ML estimates for possibly hypothetical materials.

1. CdMgSrAs2 in P21/c, monoclinic, (102) slab: ML-DFT-r2SCAN ionization energy 3.9 eV
2. BSeAt in P3m1: ML-r2SCAN+rVV10 hole mass 0.6 m_e
3. Sn2Sr5 in C2/c, monoclinic: ML-DFT-r2SCAN formation energy -0.6 eV per atom
4. La2OSe2 in P4/nmm, La migration by the interstitial mechanism, charge: 3, path: the easiest: ML-HSE06 on a learned potential's paths migration barrier 1.4 eV
5. BaNaPO4 in P3m1, trigonal, (11-20) slab, from the bulk band edges: ML-DFT-HSE06 ionization energy 7.0 eV
6. monolayer GaS on Ta(110): ML-r2SCAN+rVV10 with HSE06 band edges (remark: this method failed a lab check) electron barrier 1.6 eV
7. KYMgCl6 in P-31c: ML-r2SCAN+rVV10 hole mass 8 m_e
8. GaPt2Sb in P21/c, monoclinic: ML-DFT-r2SCAN bulk modulus 141 GPa
9. Cd2Hg2MgO5 in I-4m2, tetragonal, (1110) slab, from the bulk band edges: ML-r2SCAN+rVV10 ionization energy 5.7 eV
10. amorphous Ta52Si43Y5 oxynitride with 31% N: ML-DFT-r2SCAN (remark: a learned potential made the glass) estimated gap with tail states 2.5 eV
11. Al4Zn5S11 in P4/mmm, tetragonal: ML-r2SCAN+rVV10 formation energy -1.0 eV per atom
12. Ag4Cd4Na4SeS7 in P21, monoclinic: ML-PBEsol+U electronic permittivity 5.9
13. C4H12N2O6V2 in P21/c, monoclinic: ML-r2SCAN+U hole mass 9 m_e
14. CdCa2As2 in Pnma, orthorhombic: ML-r2SCAN+rVV10 electron effective mass 0.23 electron masses
15. Lu2SeS2 in Pbcn: ML-r2SCAN+rVV10 electron effective mass 0.7 electron masses
16. amorphous Sn79Mg21 oxide: ML-r2SCAN+rVV10 (remark: a learned potential made the glass) formation energy -1.9 eV/atom